Machine-learning estimates:

[ML-r²SCAN] Sr2Zn15Pd2 (C2/m): Re(ε) at 633 nm = -15.6
[ML-r2SCAN+rVV10] orthorhombic HgC₄Nb₂H₄Cl₂ (Imma): maximum phonon gap = 1656 1/cm
[ML-r²SCAN] monoclinic Li₃Ca₂TaO₆ (C2/m): n-type DOS effective mass = 2.59 m0
[ML-r²SCAN] monoclinic AgZn₃(ZrO₃)₄ (C2): zero-point energy = 59.7 meV/atom